Properties predicted by machine learning:

- tetragonal Hg2GeSe4 [I-4, no. 82], neutral V(Se) defect, under selenium-rich conditions: ML-r2SCAN+rVV10 defect formation energy 1.54 eV
- tetragonal CsIn2AlSb2Te2 [P-4m2, no. 115], neutral V(Cs) defect, under cesium-rich conditions: ML-r2SCAN+rVV10 defect formation energy 2.92 eV
- tetragonal LaBa4B4 [P42/nmc, no. 137], neutral V(B) defect, under boron-rich conditions: ML-DFT (r2SCAN) defect formation energy 1.56 eV
- LiZn3BS5 [P1], neutral S vacancy, S-rich: ML-DFT (r2SCAN) defect formation energy 3.49 eV
- La3Cu4Ga4 [Immm], neutral La vacancy, La-rich: ML-DFT (r2SCAN) defect formation energy 3.64 eV
- orthorhombic Ni2SiO4 [Fddd, no. 70], neutral V(Ni) defect, under nickel-rich conditions: ML-r2SCAN+U defect formation energy 4.30 eV
- rhombohedral TbCo12B6 [R-3m, no. 166], neutral V(Co) defect, under cobalt-rich conditions: ML-DFT (r2SCAN) defect formation energy 1.66 eV
- cubic Co2O3 [Ia-3, no. 206], neutral V(Co) defect, under cobalt-rich conditions: ML-r2SCAN+U defect formation energy 5.19 eV
- monoclinic NbTe3 [P21/m, no. 11], neutral V(Te) defect, under tellurium-rich conditions: ML-r2SCAN+rVV10 defect formation energy 1.08 eV
- trigonal Sc2AlGeSe4 [P-3m1, no. 164], neutral V(Se) defect, under selenium-rich conditions: ML-hybrid DFT (HSE06) defect formation energy 3.68 eV
- cubic Dy2CdTe4 [Fd-3m, no. 227], neutral V(Te) defect, under tellurium-rich conditions: ML-r2SCAN+rVV10 defect formation energy 2.80 eV
- NiCu2Au5 [P4/mmm], neutral Ni vacancy, Ni-rich: ML-DFT (r2SCAN) defect formation energy 0.28 eV